Estimated by a model fitted to DFT

NbTe2(20-1)/NiSb(10-11) interface by estimated r2SCAN+rVV10 => work of separation 1.1 J/m²
ZrNi3(0001)/rhombohedral Al2O3(01-12) interface by estimated r2SCAN+rVV10 (remark: this method failed a lab check: work of separation) => work of separation 2 J/m²
YI3(0001)/Ba4Sb2O(001) interface by estimated r2SCAN+rVV10 => work of separation 0.2 J/m²
P4/nmm PaAs2(001) on F-43m ZnTe(110) by estimated r2SCAN+rVV10 (remark: this method failed a lab check: work of separation) => work of separation 0.4 J/m²
NbAu2(10-10)/K2S(111) interface by estimated r2SCAN+rVV10 (remark: this method failed a lab check: work of separation) => work of separation 1.3 J/m²
Tm(0001)/TaAs(101) interface by estimated r2SCAN+rVV10 => work of separation 3.8 J/m²
AlP(110)/LaCrO3(100) interface by estimated r2SCAN+rVV10 => work of separation 2.3 J/m²
Ta3Al2C(100)/Ra(100) interface by estimated r2SCAN+rVV10 => work of separation 1.7 J/m²
PdSb2(111)/TiSb2(112) interface by estimated r2SCAN+rVV10 => work of separation 1.7 J/m²
PbTe(111)/Mg3Sb2(0001) interface by estimated r2SCAN+rVV10 => work of separation 0.9 J/m²
ZrSi(111)/LaCuO3(11-20) interface by estimated r2SCAN+rVV10 => work of separation 3.4 J/m²
Ta2Si(211)/TiAl(001) interface by estimated r2SCAN+rVV10 => work of separation 4.8 J/m²
tetragonal MoO2(001)/Pd2Ge(10-10) interface by estimated r2SCAN+rVV10 => work of separation 1.7 J/m²
rhombohedral MoS2(0001)/BaSiO3(001) interface by estimated r2SCAN+rVV10 => work of separation 0.3 J/m²
FeB(110)/Sr2GeSe4(010) interface by estimated r2SCAN+rVV10 (remark: this method failed a lab check: work of separation) => work of separation 1.1 J/m²
Pnma Pt2Ge3(100) on P-3m1 TiTe2(0001) by estimated r2SCAN+rVV10 => work of separation 1.1 J/m²
V(100)/Mo2N(101) interface by estimated r2SCAN+rVV10 => work of separation 5.1 J/m²
LiPb(11-20)/Cr2AlC(0001) interface by estimated r2SCAN+rVV10 => work of separation 2.6 J/m²
ScSb(100)/GaGeTe(0001) interface by estimated r2SCAN+rVV10 (remark: this method failed a lab check: work of separation) => work of separation 0.2 J/m²
Pm-3m Pd3Sn(100) on Cmcm Sr3Sn2O7(100) by estimated r2SCAN+rVV10 (remark: this method failed a lab check: work of separation) => work of separation 1.1 J/m²
YFeO3(100)/BiAlO3(11-20) interface by estimated r2SCAN+rVV10 => work of separation 3.1 J/m²
CuScO2(11-22)/PdSe2(001) interface by estimated r2SCAN+rVV10 => work of separation 0.8 J/m²
P63/mmc Zn(0001) on Im-3m Li(100) by estimated r2SCAN+rVV10 => work of separation 1.3 J/m²
Tm(0001)/Al(111) interface by estimated r2SCAN+rVV10 => work of separation 2.7 J/m²